LiLaHfSe$_{4}$ [Pm] by ML-HSE06 hybrid DFT => predicted energy gap 1.12 eV
interface of Ba$_{x}$Ca$_{1-x}$TiO$_{3}$ (x = 0.5) with KNbO$_{3}$, (001) orientation, at the in-plane lattice constant of KNbO$_{3}$ by an ML model of a dielectric-dependent hybrid + spin-orbit coupling (remark: this method failed a lab check) => valence band offset (Ba$_{0.5}$Ca$_{0.5}$TiO$_{3}$ relative to KNbO$_{3}$) 0.10 eV
Zn$_{7}$Fe$_{8}$SiSe$_{12}$O$_{44}$ [P2$_{1}$] by ML-r²SCAN+U => bulk modulus B 62 GPa
melt-quenched amorphous Si$_{35.9}$Al$_{1.5}$O$_{39.4}$N$_{23.1}$ by ML-r2SCAN meta-GGA (remark: a learned potential made the glass) => formation energy per atom (ΔE$_{f}$) -2.12 eV per atom